Be9VCo2Si2Ge2 (C2/m, #12)
functional: ML-r2SCAN meta-GGA
spin polarization of the current: 4 %

Ce3Fe2I4 (P3m1)
functional: ML-r2SCAN meta-GGA
spin polarization of the current: -25 %

Ti2NiSb2 (P6_3/mmc, #194)
functional: ML-r2SCAN meta-GGA
spin polarization of the current: 0 %

Li3Cu4CoO8 (C2/m, #12)
functional: ML-r2SCAN meta-GGA
spin polarization of the current: 45 %

AuMn2S4 (Fd-3m, #227)
functional: ML-r2SCAN meta-GGA
spin polarization of the current: 98 %

Zn3Fe2SnN6 (Immm, #71)
functional: ML-r2SCAN meta-GGA
spin polarization of the current: 28 %

FeCo2Pt2 (I4/mmm, #139)
functional: ML-r2SCAN meta-GGA
spin polarization of the current: 51 %

ZrCo4Pt (F-43m, #216)
functional: ML-r2SCAN meta-GGA
spin polarization of the current: 47 %

Y16Co9Sn4Se10 (Pmm2, #25)
functional: ML-r2SCAN meta-GGA
spin polarization of the current: 15 %

Sc2Co2Pt3 (Cmmm)
functional: ML-r2SCAN meta-GGA
spin polarization of the current: 25 %

V7CuNi2Pt3 (C2/m, #12)
functional: ML-r2SCAN meta-GGA
spin polarization of the current: 0 %

Mn4PdB2 (Cmcm, #63)
functional: ML-r2SCAN meta-GGA
spin polarization of the current: 17 %

AlFeMnSe3 (Cmcm, #63)
functional: ML-r²SCAN+rVV10
spin polarization of the current: 2 %

AlZnCo3Sb2 (P6_3mc, #186)
functional: ML-r2SCAN meta-GGA
spin polarization of the current: 29 %

VCrUGa (I4/mcm, #140)
functional: ML-r2SCAN meta-GGA
spin polarization of the current: -27 %

Ra2GdO4 (I4/mmm, #139)
functional: ML-r2SCAN meta-GGA
spin polarization of the current: 99 %

Fe3Pt3Si2 (Immm, #71)
functional: ML-r2SCAN meta-GGA
spin polarization of the current: 43 %

VMn2Se4 (Fd-3m, #227)
functional: ML-r2SCAN meta-GGA
spin polarization of the current: 100 %

V3Mo4Ge (R-3m)
functional: ML-r2SCAN meta-GGA
spin polarization of the current: -5 %

Eu2SB10 (Pbam, #55)
functional: ML-r2SCAN meta-GGA
spin polarization of the current: 27 %

MoNiC2 (P4/nmm)
functional: ML-r2SCAN meta-GGA
spin polarization of the current: 1 %

TiCu3AgPdPbF14 (P-4m2, #115)
functional: ML-r²SCAN+U
spin polarization of the current: -53 %

Sr4CaLaSb8Ru6 (P-4m2, #115)
functional: ML-r2SCAN meta-GGA
spin polarization of the current: 8 %

SrCa3Ni (P-1, #2)
functional: ML-r²SCAN+rVV10
spin polarization of the current: -1 %

La2MnCo3 (Cmcm, #63)
functional: ML-r2SCAN meta-GGA
spin polarization of the current: 24 %

HfTi2Mo17C12 (Pnma, #62)
functional: ML-r2SCAN meta-GGA
spin polarization of the current: -1 %

Au8InNi2 (Immm, #71)
functional: ML-r2SCAN meta-GGA
spin polarization of the current: 31 %

Ni9CuSb2 (P4/mmm)
functional: ML-r2SCAN meta-GGA
spin polarization of the current: 26 %

NdCo2Ru2Au4O15 (Fmm2, #42)
functional: ML-r2SCAN meta-GGA
remark: 4f moments left out
spin polarization of the current: -2 %

VBi4Pt3 (I4/mmm, #139)
functional: ML-r2SCAN meta-GGA
spin polarization of the current: -5 %

Mo3C2 (Fddd, #70)
functional: ML-r2SCAN meta-GGA
spin polarization of the current: 0 %

Ca3Mo2Rh3O11 (Cmcm, #63)
functional: ML-r2SCAN meta-GGA
spin polarization of the current: 47 %